According to ML-r2SCAN, CeLiB12 in P-6m2 has a heat of formation of -0.34 eV per atom.
According to ML-r2SCAN+rVV10, In3ScSe6 in I4_1/amd has a heat of formation of -0.95 eV per atom.
According to ML-r2SCAN+U+rVV10, GaMnCaI3Cl8 in Imm2 has a heat of formation of -1.25 eV per atom.
According to ML-r2SCAN+rVV10, Ru2TaZr in Fm-3m has a heat of formation of -0.50 eV per atom.